At the ML-r2SCAN level, orthorhombic Be₄CsN₃ [C222] shows a formation energy per atom of -0.91 eV per atom.
According to ML-r2SCAN+rVV10 with HSE06 band edges, K-terminated KMgF₃(001) (cubic perovskite type) with an Ag(111) overlayer has an n-type Schottky barrier of 5.52 eV.
At the ML-r2SCAN on a learned potential's paths level, interstitial Ge diffusion in rhombohedral GeSiO₂ [R3̄m] (ion charge: 1, path: the easiest) shows a migration energy barrier of 0.54 eV.
According to ML-r2SCAN+rVV10, monoclinic B₄SBr₄ [Pc] has a formation energy per atom of -0.35 eV per atom.
According to ML-HSE06, N incorporated on the O sublattice (NO) in rhombohedral Ba₆SrZrB₆O₁₈ [R3̄] (remark: further charges may be stable) has an acceptor level (−/0) above E_v of 2.18 eV.
According to ML-r2SCAN+U, Na2Li3Co5Te6S4 [P-1] (remark: without LO-TO splitting) has a maximum zone-center phonon frequency (no LO-TO splitting) of 410 cm-1.
At the ML-r2SCAN level, tetragonal W₄Ta₉Mg₃N₁₈ [I4₁22] shows an estimated band gap of 0.00 eV.
According to ML-r2SCAN, BaGeMoO6 [P312] has an electronic part of the relative permittivity at the r²SCAN level of 4.17.
According to an ML model of a learned potential, a-Y₂O₃-SiO₂-TiO₂ (molar ratio 33.3:54.7:12) has a ρ_mass of 3.97 g/cc.
At the ML-r2SCAN+rVV10 level, a-ZnO-Al₂O₃-Ga₂O₃-WO₃ (molar ratio 77.7:7.4:6.9:8) (remark: a learned potential made the glass) shows a mass density ρ_m of 5.41 g/cc.
According to ML-r2SCAN+U and HSE06, orthorhombic Ba₈Co₃Ge₂Mo₇S₉O₃₂ [Pmm2] has a low-frequency dielectric constant of 12.4.
According to ML-PBEsol, orthorhombic Rh₄Pd₂MoIn [Pmm2] has a formation energy per atom of -0.20 eV per atom.